Machine-learning estimates, not calculations

a Co₂AlSi₂ (0001)/YGe (010) stack was studied in ML-predicted r2SCAN+rVV10, where its W_sep equals 2.3 J/m².
B-terminated ReB₂ (0001) with a Co (0001) overlayer was studied in ML-predicted r2SCAN+rVV10 (remark: this method has passed no lab check, and failed one on pairs that react), where its W_sep equals 4.1 J/m².
an Y₃Ge₅ (001)/TaP (001) stack was studied in ML-predicted r2SCAN+rVV10, where its W_sep equals 3.6 J/m².
Within ML-predicted r2SCAN+rVV10, a Pd₂Ge (101̄0)/K₂HgO₂ (110) stack (remark: this method failed a lab check: work of separation) is found to have a W_sep of 1 J/m².